Predictions of a model fitted to DFT for real and hypothetical materials (not simulated directly):

ML-r2SCAN+rVV10 run on Pb(111) in contact with LiYF4(112) (scheelite structure) (remark: this method failed a lab check) finished: ideal work of separation = 0.26 J/m^2